{"formula": "Pr2RhZn", "sg": "P21/m", "xc": "ML-DFT-r2SCAN", "resistivity at 300 K [μΩ cm]": 64}
{"formula": "NiCr", "sg": "P4/mmm", "xc": "ML-DFT-PBEsol", "resistivity at 300 K [μΩ cm]": 16}
{"formula": "ordered Zr0.5Ti0.5Co2B2", "sg": "Pmn21", "xc": "ML-DFT-r2SCAN", "resistivity at 300 K [μΩ cm]": 37}
{"formula": "Ti2ON", "sg": "Cmcm", "xc": "ML-DFT-r2SCAN", "resistivity at 300 K [μΩ cm]": 40}
{"formula": "Pr2Cu2In3", "sg": "Cmcm", "xc": "ML-DFT-r2SCAN", "resistivity at 300 K [μΩ cm]": 62}
{"formula": "La3P2", "sg": "Pnma", "xc": "ML-DFT-r2SCAN", "resistivity at 300 K [μΩ cm]": 171}
{"formula": "PdGa2", "sg": "Fm-3m", "xc": "ML-DFT-r2SCAN", "resistivity at 300 K [μΩ cm]": 11}
{"formula": "CrTi3O8", "sg": "Pmmm", "xc": "ML-DFT-r2SCAN", "resistivity at 300 K [μΩ cm]": 73}
{"formula": "PdSeO", "sg": "P213", "xc": "ML-DFT-r2SCAN", "resistivity at 300 K [μΩ cm]": 62}
{"formula": "TaW2C2Zr", "sg": "C2/m", "xc": "ML-DFT-r2SCAN", "resistivity at 300 K [μΩ cm]": 27}
{"formula": "SrAl2IrPt", "sg": "I4/m", "xc": "ML-DFT-r2SCAN", "resistivity at 300 K [μΩ cm]": 19}
{"formula": "K2AgAu", "sg": "Pmma", "xc": "ML-DFT-r2SCAN", "resistivity at 300 K [μΩ cm]": 27}
{"formula": "ScAs", "sg": "Fm-3m", "xc": "ML-DFT-PBEsol", "resistivity at 300 K [μΩ cm]": 16}
{"formula": "W2Tc5Ge2", "sg": "I4mm", "xc": "ML-DFT-r2SCAN", "resistivity at 300 K [μΩ cm]": 38}
{"formula": "Fe2Pt", "sg": "Cmcm", "xc": "ML-DFT-PBEsol", "resistivity at 300 K [μΩ cm]": 8}
{"formula": "HfCu6Zn2Ga4", "sg": "Immm", "xc": "ML-DFT-r2SCAN", "resistivity at 300 K [μΩ cm]": 16}
{"formula": "Ti2NbCo8B8", "sg": "P-3", "xc": "ML-DFT-r2SCAN", "resistivity at 300 K [μΩ cm]": 67}
{"formula": "Ca4Co", "sg": "Cmcm", "xc": "ML-DFT-r2SCAN", "resistivity at 300 K [μΩ cm]": 26}
{"formula": "Hf3Rh2In3", "sg": "P-62m", "xc": "ML-DFT-r2SCAN", "resistivity at 300 K [μΩ cm]": 34}
{"formula": "SrZn2AgRh", "sg": "P-43m", "xc": "ML-DFT-r2SCAN", "resistivity at 300 K [μΩ cm]": 19}
{"formula": "Ag2PbTe3", "sg": "P-3m1", "xc": "ML-DFT-r2SCAN", "resistivity at 300 K [μΩ cm]": 56}
{"formula": "YTi2", "sg": "P6/mmm", "xc": "ML-DFT-r2SCAN", "resistivity at 300 K [μΩ cm]": 110}
{"formula": "Al2Cr5VTe12", "sg": "P-31m", "xc": "ML-DFT-r2SCAN", "resistivity at 300 K [μΩ cm]": 129}
{"formula": "Ni3ZnSi2", "sg": "P-3m1", "xc": "ML-DFT-r2SCAN", "resistivity at 300 K [μΩ cm]": 13}
{"formula": "ScC2", "sg": "I4/mmm", "xc": "ML-DFT-r2SCAN", "resistivity at 300 K [μΩ cm]": 13}
{"formula": "ThZn2", "sg": "P6/mmm", "xc": "ML-DFT-PBEsol", "resistivity at 300 K [μΩ cm]": 39}
{"formula": "Cu3C", "sg": "R-3c", "xc": "ML-DFT-r2SCAN", "resistivity at 300 K [μΩ cm]": 16}
{"formula": "La9In2GaN6", "sg": "P63/mmc", "xc": "ML-DFT-r2SCAN", "resistivity at 300 K [μΩ cm]": 126}
{"formula": "CuBe4Zn", "sg": "Pm", "xc": "ML-DFT-PBEsol", "resistivity at 300 K [μΩ cm]": 8}
{"formula": "CrIr14Pd7C", "sg": "R-3m", "xc": "ML-DFT-PBEsol", "resistivity at 300 K [μΩ cm]": 20}
{"formula": "CaZr10Sb2P3", "sg": "P63/mmc", "xc": "ML-DFT-PBEsol", "resistivity at 300 K [μΩ cm]": 65}
{"formula": "La13Sn4Bi2P6Au3", "sg": "P4/nmm", "xc": "ML-DFT-r2SCAN", "resistivity at 300 K [μΩ cm]": 74}